Hf₅Ti₂V₁₅Fe₆Co₂ (No. 216) / ML-r2SCAN / interband ε2 (3 eV) 19.9
Al-Ga-Sn compound Al₇Ga₃Sn₂ (No. 10) / ML-r2SCAN / interband ε2 (3 eV) 9.4
Sc-Ta-Co compound Sc₄TaCo₅ (No. 123) / ML-r2SCAN / interband ε2 (3 eV) 18.3
Ag-Zn-Sn compound Ag₈Zn₂Sn (No. 10) / ML-r2SCAN / interband ε2 (3 eV) 6.11
Sc₃Ga₃Fe₆PtRh₄ (No. 8) / ML-r2SCAN / interband ε2 (3 eV) 15.6
InTaTe2 (P-6m2) / ML-r²SCAN+rVV10 / interband ε2 (3 eV) 10.0
Ba-Pt-Sn compound Ba₃Pt₂Sn₃ (No. 63) / ML-r2SCAN / interband ε2 (3 eV) 9.2
CuGeTe2 (I-42d) / ML-r2SCAN / interband ε2 (3 eV) 10.0
Sc-Ir-Al compound Sc₄IrAl₁₂ (No. 229) / ML-r2SCAN / interband ε2 (3 eV) 16.9
Ba2PtRhIn4 (Amm2) / ML-r2SCAN / interband ε2 (3 eV) 11.1
AlZn₄Ni₁₂Ag₄As₃ (No. 123) / ML-r2SCAN / interband ε2 (3 eV) 8.7
ZrCuAs2Pd (Pnma) / ML-r²SCAN+rVV10 / interband ε2 (3 eV) 14.6
La-Pd-Ag-Ga compound LaPdAgGa₂ (No. 107) / ML-r2SCAN / interband ε2 (3 eV) 7.20
Zr₃PdPt₂ZnIr₂ (No. 38) / ML-r2SCAN / interband ε2 (3 eV) 18.9
BaAg6Al2 (P4/mmm) / ML-r2SCAN / interband ε2 (3 eV) 4.61
Mg-Co-Ir compound Mg₅Co₄Ir (No. 10) / ML-r2SCAN / interband ε2 (3 eV) 10.1